Properties predicted by machine learning for materials that may not exist (not first-principles results).

amorphous Se39Al38Hf23 oxynitride with 20% N / ML-DFT-r2SCAN (remark: a learned potential made the glass) / static k value 12.1
melt-quenched amorphous Si0.55La0.3Ca0.15O1.7 / ML-DFT-r2SCAN (remark: a learned potential made the glass) / static k value 11.2
amorphous Si10Ge18Te61Se11 / ML-DFT-r2SCAN (remark: a learned potential made the glass) / static k value 18.6
melt-quenched amorphous SiHfOxNy (Si:Hf = 51:49, O:N = 44:56) / ML-DFT-r2SCAN (remark: a learned potential made the glass) / static k value 14.4
melt-quenched amorphous SiMgOxNy (Si:Mg = 90:10, O:N = 27:73) / ML-DFT-r2SCAN (remark: a learned potential made the glass) / static k value 8.0
melt-quenched amorphous SiAlBOxNy (Si:Al:B = 41:37:22, O:N = 82:18) / ML-DFT-r2SCAN (remark: a learned potential made the glass) / static k value 5.84
amorphous Ta50Ti40Nb10 oxide / ML-DFT-r2SCAN (remark: a learned potential made the glass) / static k value 23.2
amorphous Zr40Ba30Mo30 oxide / ML-DFT-r2SCAN (remark: a learned potential made the glass) / static k value 15.4